Values estimated by a neural network.

Crystal, Symmetry, Functional, Ideal solar cell efficiency for a 0.5 μm thick absorber with direct absorption only [%]
Si2H4C2N2O3, P21, ML-r²SCAN+rVV10 shifted to the HSE06 gap, 0.0
InNF, C2/m, ML-r²SCAN+rVV10 shifted to the HSE06 gap, 2.8